Learned estimates of DFT results for real and hypothetical materials (not first-principles results)

[ML-r²SCAN] MoO(SO4) [P4/n]: me* = 1.88 m0